Estimates, from a fitted model

For each compound: ML-estimated thermal conductivity [W/mK]; ML-estimated Debye temperature [K]; ML-estimated formation enthalpy per atom [eV/at.]; ML-estimated bulk modulus B [GPa]
Mg₅Si₀.₅Rh₀.₅B₂ 19.9, 508, -0.22, 75
Ba₀.₈₈Sr₀.₁₂F₂ 3.37, 288, -4.18, 58
P42/nmc Cd2.6P2Sr0.4 2.52, 261, -0.42, 62
Te₀.₀₂PbSe₀.₉₈ 1.59, 167, -0.50, 52
SrSe3 1.16, 215, -1.15, 37.0
TaAlFe₂ 19.2, 519, -0.37, 207
Te3N2 2.50, 172, 0.44, 27.2
Sr₃Bi(NdO₃)₃ 1.18, 346, -3.05, 102
ErHS 4.67, 373, -1.69, 100
Ba4HfGeP2O13 1.66, 378, -3.20, 91
P1.95Cl0.05O 7.4, 317, -0.88, 17.3
CuCdSO 2.69, 245, -0.74, 73
Ge₂K₃Mn₃O₁₃Y 2.14, 434, -2.26, 87
Pn-3m Pd2O 14.6, 224, -0.31, 170
Sr₂Si₅N₈ 8.6, 673, -1.39, 160
Si₃N₃.₇Cs₀.₀₁O₀.₂₂ 34.8, 938, -1.33, 230
CdCo₂Se₄ 2.29, 254, -0.43, 86
NaPd2F5 2.77, 272, -1.89, 48.0
Y₃Sc₅O₁₂ 6.3, 617, -3.95, 173
TaTl3Se4 0.339, 104, -0.59, 22.2
TiCoAs 10.1, 482, -0.81, 170
Ho₂Se₄Sr 1.61, 229, -2.19, 58
Zr₁.₁₂Ir₀.₉₈Bi₀.₂₆₁Sb₀.₆₃₉ 5.6, 277, -0.99, 155
TmAsPd 2.34, 258, -1.24, 117